| formula | symmetry | case | functional | result |
|---|---|---|---|---|
| Sr2LaVN4 | Pmn21 | - | ML-r²SCAN | hole polaron effective mass 3.05 m0 |
| B14Br2H15HgN3 | No. 2 | - | ML-r²SCAN with spin–orbit coupling | spin-splitting coefficient α for conduction electrons 0.0000 eV Å |
| Li2BaSiO4 | P3121 | at 300 K | ML-r²SCAN | isochoric volumetric heat capacity 2.43 MJ/(m³ K) |
| AgLaS4Si | No. 82 | - | ML-r²SCAN | TD derived from the average phonon frequency 414 K |